# Learned estimates of DFT results for possibly hypothetical materials

According to ML-HSE06 with spin–orbit coupling, Al0.625Ga0.375As0.875Sb0.125/Si0.625Ge0.375 on Si0.5Ge0.5(001) (remark: this method failed a lab check) has an electron barrier from the first layer into the second of -0.28 eV. At the ML-r2SCAN level, BaNi₄Ga₂ [P4₂/mnm] shows a plasma frequency of 3.36 eV. According to ML-PBEsol, MoPd₇(116) [I4/mmm] has a work function of 5.07 eV. At the ML-r2SCAN level, non-crystalline 67.8ZrO₂–17.2ZnO–8K₂O–6.9B₂O₃ (mol%) (remark: a learned potential made the glass) shows a static dielectric constant of 17.3. At the ML-r2SCAN+rVV10 level, non-crystalline As₃₇Te₁₅S₄₈ (remark: a learned potential made the glass) shows a Young's modulus of 15.8 GPa. According to ML-HSE06, GdCuHg30Te8S24 [Cm] has an estimated band gap of 0.24 eV. According to ML-r2SCAN+U, manganese hexafluorozirconate [C2/m] has a mean electron effective mass of 4.2 electron masses. According to ML-r2SCAN, Si in an hcp Co matrix (T = 400 K) has a free energy of segregation to grain boundaries of -0.28 eV. At the ML-r2SCAN+rVV10 level, P-3m1 Mg3Sb2(0001) on F-43m InP(111)B (remark: this method failed a lab check) shows a work of separation of 1.28 J/m². At the ML-r2SCAN level, KAl4Cu3Se8 [I41/amd] (at 300 K) shows an isotopically pure lattice thermal conductivity of 0.79 W/(m K). According to ML-r2SCAN+rVV10 with HSE06 band edges, a LiBr(100) [Fm3̄m]/BaSe(100) [Fm3̄m] stack has a valence offset (film less substrate) of -1.60 eV. At the ML-r2SCAN+rVV10 level, CdTe₃(100) [P4̄2₁m] (from the bulk band edges) shows an ionization potential of 5.41 eV.